Estimated by a model fitted to DFT

Pnma Ni2Ge(001)/P-3m1 Er2O2Se(01-11) was studied in ML-predicted r2SCAN+rVV10 (remark: this method failed a lab check: work of separation), where its work of interfacial separation equals 1.5 J m⁻².
Cmcm ZrSi(010)/F-43m CdS(100) was studied in ML-predicted r2SCAN+rVV10 (remark: this method failed a lab check: work of separation), where its work of interfacial separation equals 1.51 J m⁻².
Im-3m Nb(100) on Pnma Sr2Si(100) was studied in ML-predicted r2SCAN+rVV10 (remark: this method failed a lab check: work of separation), where its work of interfacial separation equals 1.54 J m⁻².
C2/m Ni3Sn4(001)/P-62m SrP(10-10) was studied in ML-predicted r2SCAN+rVV10 (remark: this method failed a lab check: work of separation), where its work of interfacial separation equals 1.41 J m⁻².
P6_3/mmc Zn(0001)/Pm-3m Ti3AlN(110) was studied in ML-predicted r2SCAN+rVV10, where its work of interfacial separation equals 3.23 J m⁻².
Within ML-predicted r2SCAN+rVV10, P4/mbm Hf3Ge2(111) on Pmmn Cu3Al(021) is found to have a work of interfacial separation of 3.16 J m⁻².
Fm-3m CoSi2(110)/P2_13 RhSi(110) was studied in ML-predicted r2SCAN+rVV10, where its work of interfacial separation equals 3.08 J m⁻².
Within ML-predicted r2SCAN+rVV10, Fm-3m Ca(111)/C2/m CuAl(10-1) is found to have a work of interfacial separation of 2.08 J m⁻².
Within ML-predicted r2SCAN+rVV10, P6_3/mmc V2AlC(0001)/Pm-3m ZrRh3(111) is found to have a work of interfacial separation of 5.91 J m⁻².
Within ML-predicted r2SCAN+rVV10, K(110) on Al-ended Ti3AlC2(0001) (312 MAX structure) (remark: this method has passed no lab check, and failed one on pairs that react) is found to have a work of separation (WoS) of 0.85 J m⁻².
Within ML-predicted r2SCAN+rVV10, I4/mcm W5Si3(101)/P6_3/mmc Hf(0001) is found to have a work of interfacial separation of 4.6 J m⁻².
Im-3m Li(110)/P-31c Ti3O(10-10) was studied in ML-predicted r2SCAN+rVV10, where its work of interfacial separation equals 1.79 J m⁻².
P-3m1 Cs2PtC2(11-20)/P6_3mc AlN(11-20) was studied in ML-predicted r2SCAN+rVV10, where its work of interfacial separation equals 0.71 J m⁻².
Pnma PtGe(001) on F-43m TbNiSb(110) was studied in ML-predicted r2SCAN+rVV10 (remark: this method failed a lab check: work of separation), where its work of interfacial separation equals 1.96 J m⁻².
P6_3/mmc Pt2B(0001)/P6_3/mmc MnAs(10-10) was studied in ML-predicted r2SCAN+rVV10, where its work of interfacial separation equals 2.23 J m⁻².
Within ML-predicted r2SCAN+rVV10, I-42m Cu2CdSiTe4(110) on Cmcm BaZnOS(110) is found to have a work of interfacial separation of 0.73 J m⁻².
Pm-3m VRh3(111)/Fm-3m Ni(100) was studied in ML-predicted r2SCAN+rVV10, where its work of interfacial separation equals 4.6 J m⁻².
P6_3/m Nb3S4(10-10)/Pm-3m CsPbF3(110) was studied in ML-predicted r2SCAN+rVV10 (remark: this method failed a lab check: work of separation), where its work of interfacial separation equals 0.83 J m⁻².
Within ML-predicted r2SCAN+rVV10, P6/mmm LaGa2(10-12)/Pm-3n Nb3Sn(100) is found to have a work of interfacial separation of 2.89 J m⁻².
Within ML-predicted r2SCAN+rVV10, Pm-3m MgAg(111)/P6_3/mcm Y5Si3(0001) is found to have a work of interfacial separation of 2.46 J m⁻².
Within ML-predicted r2SCAN+rVV10, MoN(10−10) covered by W(110) (remark: this method has passed no lab check, and failed one on pairs that react) is found to have a work of separation (WoS) of 4.11 J m⁻².
Fm-3m Mg2Sn(110)/R-3m RbPrSe2(10-14) was studied in ML-predicted r2SCAN+rVV10, where its work of interfacial separation equals 0.65 J m⁻².
Im-3m Na(110)/Fm-3m Au(111) was studied in ML-predicted r2SCAN+rVV10, where its work of interfacial separation equals 1.67 J m⁻².
Immm Nb3B4(101) on P-3m1 Sc2C(0001) was studied in ML-predicted r2SCAN+rVV10, where its work of interfacial separation equals 3.37 J m⁻².
Within ML-predicted r2SCAN+rVV10, Fddd TiGe2(010)/P6_3/mmc Sr(0001) is found to have a work of interfacial separation of 1.74 J m⁻².
Within ML-predicted r2SCAN+rVV10, P6/mmm ScB2(10-11)/I4/mmm VNi3(101) is found to have a work of interfacial separation of 4.52 J m⁻².
Fm-3m ScSb(100)/Fm-3m Co2FeAl(110) was studied in ML-predicted r2SCAN+rVV10, where its work of interfacial separation equals 2.16 J m⁻².
Pm-3m TiIr3(111) on Fm-3m Pt(111) was studied in ML-predicted r2SCAN+rVV10, where its work of interfacial separation equals 5.39 J m⁻².
Within ML-predicted r2SCAN+rVV10, P-3m1 TiSe2(0001)/P-31m InSiTe3(0001) (remark: this method failed a lab check: work of separation) is found to have a work of interfacial separation of 0.3 J m⁻².
Within ML-predicted r2SCAN+rVV10, Pnnm CrB4(100)/Fm-3m Ar(110) (remark: this method failed a lab check: work of separation) is found to have a work of interfacial separation of 0.21 J m⁻².
ZnF2(100) covered by Rh(111) was studied in ML-predicted r2SCAN+rVV10 (remark: this method has passed no lab check, and failed one on pairs that react), where its work of separation (WoS) equals 0.64 J m⁻².
P6_3/mmc Nb2GaC(0001)/Fm-3m BaS(100) was studied in ML-predicted r2SCAN+rVV10 (remark: this method failed a lab check: work of separation), where its work of interfacial separation equals 1.37 J m⁻².